Calculated results with some random noise added

Calculations on a Na interstitial beside Al substituting for Si in α-quartz SiO2 with approximate HSE06 yield a binding energy (positive if they attract) (Fermi level at mid-gap) of 1.52 eV.

Calculations on N occupying one O site and Al occupying one Hf site side by side in ferroelectric orthorhombic HfO2 with approximate HSE06 yield a binding energy (positive if they attract) (Al_Hf(-1) + N_O(-1) → Al_Hf–N_O(-2)) of 0.32 eV.

With approximate HSE06, we obtain for a single N atom replacing Si with one Bi atom in place of a host Si atom as its nearest neighbour in silicon a binding energy evaluated at the conduction band's bottom of 1.78 eV.